Surrogate-model predictions for real and hypothetical materials

ML-r²SCAN run on non-crystalline B11P89 (at.%) (remark: a learned potential made the glass) finished: volumetric mass density = 3.12 g cm⁻³
ML-r²SCAN run on Mg3Nb on top of amorphous SiO2 (remark: a learned potential made the glass; this method failed a lab check) finished: gate electrode EWF = 3.36 eV